ML-r²SCAN+rVV10 gives Ba4P [Fdd2] a formation energy of -0.60 eV/atom.
ML-r²SCAN+U gives AlTlO3 [P63/mmc, #194] a formation energy of -2.04 eV/atom.